{"formula": "GaAs1−xSbx (x = 0.5)/Zn0.625Cd0.3125Mg0.0625Se interface on InP(001)", "xc": "ML-HSE06+SOC", "remark": "this method failed a lab check", "valence-band offset (GaAs0.5Sb0.5 minus Zn0.625Cd0.3125Mg0.0625Se) [eV]": 1.28}
{"formula": "InxGa1−xAs (x = 0.9375)/Al0.375Ga0.625As0.1875Sb0.8125 interface on InP(001)", "xc": "ML-HSE06+SOC", "remark": "this method failed a lab check", "valence-band offset (In0.9375Ga0.0625As minus Al0.375Ga0.625As0.1875Sb0.8125) [eV]": -0.42}
{"formula": "In0.1875Al0.8125As0.125Sb0.875/AlxGa1−xSb (x = 0.875) interface on InAs(001)", "xc": "ML-HSE06+SOC", "remark": "this method failed a lab check", "valence-band offset (In0.1875Al0.8125As0.125Sb0.875 minus Al0.875Ga0.125Sb) [eV]": -0.01}
{"formula": "ZnxCd1−xS (x = 0.5)/In0.125Ga0.875As0.25P0.75 interface on InAs0.9375Sb0.0625(110)", "xc": "ML-HSE06+SOC", "remark": "this method failed a lab check", "valence-band offset (Zn0.5Cd0.5S minus In0.125Ga0.875As0.25P0.75) [eV]": -1.09}
{"formula": "In0.875Al0.125As0.4375Sb0.5625/InxGa1−xSb (x = 0.25) interface on In0.625Al0.375As(001)", "xc": "ML-HSE06+SOC", "remark": "this method failed a lab check", "valence-band offset (In0.875Al0.125As0.4375Sb0.5625 minus In0.25Ga0.75Sb) [eV]": -0.25}
{"formula": "InxAl1−xP (x = 0.25)/GaAs interface on AlAs(001)", "xc": "ML-HSE06+SOC", "remark": "this method failed a lab check", "valence-band offset (In0.25Al0.75P minus GaAs) [eV]": -0.82}
{"formula": "In0.125Ga0.875As0.1875Sb0.8125/GaAs0.125Sb0.875 on In0.5Al0.5P(001)", "xc": "ML-HSE06+SOC", "remark": "this method failed a lab check", "valence-band offset (In0.125Ga0.875As0.1875Sb0.8125 minus GaAs0.125Sb0.875) [eV]": 0.00}
{"formula": "ZnSe/In0.5Al0.5P on GaAs0.5P0.5(001)", "xc": "ML-HSE06+SOC", "remark": "this method failed a lab check", "valence-band offset (ZnSe minus In0.5Al0.5P) [eV]": -0.16}
{"formula": "GaAs1−xSbx (x = 0.5625)/In0.75Al0.25As0.125P0.875 interface on InP(001)", "xc": "ML-HSE06+SOC", "remark": "this method failed a lab check", "valence-band offset (GaAs0.4375Sb0.5625 minus In0.75Al0.25As0.125P0.875) [eV]": 0.89}
{"formula": "In0.25Ga0.75As0.625P0.375/AlxGa1−xAs (x = 0.6875) interface on In0.5625Ga0.4375P(001)", "xc": "ML-HSE06+SOC", "remark": "this method failed a lab check", "valence-band offset (In0.25Ga0.75As0.625P0.375 minus Al0.6875Ga0.3125As) [eV]": 0.24}
{"formula": "Zn0.3125Cd0.6875Te/Hg0.5625Mg0.4375Te on CdSe(001)", "xc": "ML-HSE06+SOC", "remark": "this method failed a lab check", "valence-band offset (Zn0.3125Cd0.6875Te minus Hg0.5625Mg0.4375Te) [eV]": -0.04}
{"formula": "InP/Al0.875Ga0.125As0.25Sb0.75 interface on InP(001)", "xc": "ML-HSE06+SOC", "remark": "this method failed a lab check", "valence-band offset (InP minus Al0.875Ga0.125As0.25Sb0.75) [eV]": -0.76}
{"formula": "Hg0.625Zn0.375S0.1875Se0.8125/InxGa1−xAs (x = 0.5) interface on GaAs(001)", "xc": "ML-HSE06+SOC", "remark": "this method failed a lab check", "valence-band offset (Hg0.625Zn0.375S0.1875Se0.8125 minus In0.5Ga0.5As) [eV]": -0.41}
{"formula": "Si1−xGex (x = 0.4375)/Si1−xGex (x = 0.125) interface on GaAs(110)", "xc": "ML-HSE06+SOC", "remark": "this method failed a lab check", "valence-band offset (Si0.5625Ge0.4375 minus Si0.875Ge0.125) [eV]": 0.17}
{"formula": "Al0.4375Ga0.5625As0.75P0.25/GaP1−xSbx (x = 0.1875) interface on GaAs(001)", "xc": "ML-HSE06+SOC", "remark": "this method failed a lab check", "valence-band offset (Al0.4375Ga0.5625As0.75P0.25 minus GaP0.8125Sb0.1875) [eV]": -0.33}
{"formula": "ZnSe0.3125Te0.6875/GaAs0.5625Sb0.4375 on GaAs0.5625P0.4375(001)", "xc": "ML-HSE06+SOC", "remark": "this method failed a lab check", "valence-band offset (ZnSe0.3125Te0.6875 minus GaAs0.5625Sb0.4375) [eV]": -0.54}